Output of a DFT surrogate for possibly hypothetical materials.

- BaLa₂Sc₂O₇ [P4₂/mnm], La-site vacancy, growth conditions most conducive to defect formation: ML-r2SCAN with HSE06 band edges (remark: further charges may be stable) ΔHf (EF = E_VBM + Eg/2) 0.31 eV
- BaPdTe [I4₁md], substitutional Ga on the Te site, growth conditions most conducive to defect formation: ML-r2SCAN+rVV10 with HSE06 band edges (remark: further charges may be stable) ΔHf (EF = E_VBM + Eg/2) 1.15 eV
- InLaAs₂ [I-42d], In-on-La antisite, growth conditions most conducive to defect formation: ML-r2SCAN+rVV10 with HSE06 band edges (remark: further charges may be stable) ΔHf (EF = E_VBM + Eg/2) 0.99 eV
- BeSnAsP [Cc], substitutional O on the As site: an ML model of the study of a defect (r2SCAN, against HSE06's band edges) (remark: further charges may be stable) defect formation energy at mid-gap under the most favorable growth conditions 3.37 eV